monolayer WS2 on PtTe2 by ML-r2SCAN+rVV10 -> unrelaxed interfacial cleavage energy 0.27 J/m²